triclinic ordered Hg1.5Cd0.5GaSF3 [P-1, No. 2]
functional: ML-HSEsol
estimated E_gap: 2.17 eV

rhombohedral Rb4HgAs2 [R-3m, No. 166], (01-12) facet
functional: ML-r2SCAN+rVV10
surface energy γ: 0.26 J m-2

interface of Si1−xGex (x = 0.9375) with In0.8125Ga0.1875As0.125P0.875 (substrate: InP(001))
functional: ML-HSE06 + SOC
remark: this method failed a lab check
Ev(first layer) - Ev(second layer): 0.94 eV

monoclinic ScAlSiO5 [C2/c, No. 15]
functional: ML-r2SCAN
G-modulus: 98 GPa

amorphous Si46Se27S27
functional: ML-r2SCAN with HSE06's shift
remark: a learned potential made the glass; this method failed a lab check
estimated Tauc optical gap: 2.26 eV

bilayer Ca2FeO3Br
functional: ML-r2SCAN+rVV10
remark: this method failed a lab check
reversible work of separation per unit interface area: 0.308 J m-2

cubic ordered In0.25Al0.75P [P-43m, No. 215], Mg_Al center
functional: an ML model of the study of a defect (r2SCAN, against HSE06's band edges, with one trapped carrier's self-interaction removed)
remark: further charges may be stable
defect formation energy E_f (EF at midgap, most favorable chemical potentials): 0.49 eV

KC6O3NiH2Cl2 [P-1], K migration by the interstitial mechanism, charge: 1, path: the easiest
functional: ML-HSE06 on a learned potential's paths
migration energy barrier: 0.50 eV

tetragonal MgPt7Sb2 [I4/mmm, No. 139]
functional: ML-r2SCAN
estimated E_gap: 0.00 eV

orthorhombic Al2FeF8 [Pca21, No. 29]
functional: ML-HSE06
estimated E_gap: 4.38 eV

rhombohedral RuGeO3 [R-3, No. 148], (14-50) facet
functional: ML-r2SCAN+U+rVV10
ionization potential (IP): 5.22 eV

NiCuAl [Amm2], (001) surface
functional: ML-RPBE
O adsorption energy (RPBE): -0.28 eV

hexagonal Mo4VBe6 [P6/mmm, No. 191]
functional: ML-r2SCAN
intraband plasma frequency: 3.90 eV

amorphous B0.7Sc0.3O1.5 in contact with SiGe
functional: ML-r2SCAN with hybrid band edges
remark: a learned potential made the glass; this method failed a lab check
Ec(insulator) - Ec(semiconductor): 3.07 eV

Ta6AlBi [Pnma]
functional: ML-r2SCAN
estimated E_gap: 0.00 eV

rhombohedral CsReF6 [R-3, No. 148]
functional: ML-HSE06
ε_inf: 2.14

orthorhombic Sc2SnO5 [Cmcm, No. 63], (023) facet
functional: ML-r2SCAN
surface energy γ: 1.14 J m-2

Sr2Al2O5 [Ibam]
functional: ML-HSE06
ε_inf: 3.17

cubic Li2O(SeO3) [P213, No. 198]
functional: ML-r2SCAN+U
G-modulus: 19.1 GPa

Sb2Te2Se(0001) on a LaVO4(010) substrate
functional: ML-r2SCAN+rVV10
remark: this method failed a lab check
work of separation (WoS): 0.29 J m-2

rhombohedral ordered Ga0.8In0.2Sb [R3m, No. 160], Mg_Ga center
functional: ML-r2SCAN+rVV10 with HSE06 band edges
remark: further charges may be stable
transition level ε(0/-) measured from the VBM: 0.02 eV

largely disordered Mo3Ca on amorphous Al2O3
functional: ML-r2SCAN
remark: a learned potential made the glass
rigid work of separation: 3.52 J m-2

monoclinic Ca2MgBi3F15 [P21/c, No. 14]
functional: ML-r2SCAN
incompressibility: 57 GPa

ML SnSe on an IrO2(110) electrode
functional: ML-r2SCAN+rVV10 with HSE06 band edges
remark: this method failed a lab check
n-type Schottky barrier: 0.90 eV